At the ML-r²SCAN+rVV10 with HSE06 band edges level, Ag₂BaGeS₄(110) grown on SrAl₄O₇(001) shows a valence-band offset (Ag₂BaGeS₄ minus SrAl₄O₇) of 2.65 eV.
According to ML-r²SCAN+rVV10 with HSE06 band edges, AgCl(110) grown on GaPO₄(101̄0) has a valence-band offset (AgCl minus GaPO₄) of 3.92 eV.